Machine-learning estimates, not calculations

## SiC, vacancy-assisted In on C sites (with V_C), q = 0, 3C
surrogate r2SCAN results
migration enthalpy: 6.65 eV

## ZrO2 (P42/nmc), Sn migration by the vacancy mechanism, tetragonal, on Zr's site, paired with a vacancy of Zr, charge -4
estimated r2SCAN results
migration energy: 2.87 eV

## Sc2O3 (Ia-3), interstitially diffusing Hf with charge +4, bixbyite
ML-estimated r2SCAN results
migration barrier: 2.17 eV

## polar orthorhombic HfO2, +2 state of Ni_Hf with a neighbouring V_Hf
estimated HSE06 results
kinetic barrier to long-range diffusion: 2.9 eV

## zinc-blende ZnS, Zn-site Nb with an adjacent Zn vacancy with charge +1
ML-predicted r2SCAN results
activation energy for migration: 1.73 eV

## CdTe (F-43m), S_Te + V_Te complex in the +2 charge state, zinc-blende
ML-predicted HSE06 results
migration enthalpy: 1.16 eV

## GeO2 (P42/mnm), migration of interstitial S, rutile, charge -2
ML-r2SCAN results
kinetic barrier to long-range diffusion: 0.67 eV

## bixbyite In2O3, Ta interstitial [+4]
surrogate r2SCAN results
kinetic barrier to long-range diffusion: 1.63 eV

## Si2N2O (Cmc21), Ag migration by the interstitial mechanism, orthorhombic, charge +2
ML-predicted r2SCAN results
hopping barrier for long-range diffusion: 0.69 eV

## BeO, Ru_int with charge +4, wurtzite
ML-HSE06 results
diffusion barrier: 2.99 eV

## GaN, F_N–V_N complex [+1], wurtzite
estimated HSE06 results
activation energy for migration: 4.04 eV

## hcp Co, S_Co-V_Co pair
ML-predicted r2SCAN results
activation energy for migration: 0.81 eV

## Ge (Fd-3m), 0 state of vacancy-assisted Br on Ge sites (with V_Ge), diamond-cubic
ML-HSE06 results
migration barrier: 1.26 eV

## GaP (F-43m), Sb migration by the interstitial mechanism, zinc-blende, charge +1
estimated HSE06 results
migration energy: 0.92 eV

## HfSiO4 (I41/amd), Sb interstitial, q = +5, zircon-type
ML-predicted r2SCAN results
diffusion barrier: 2.13 eV

## zinc-blende AlAs, Re_i with charge +2
estimated HSE06 results
activation energy for migration: 1.44 eV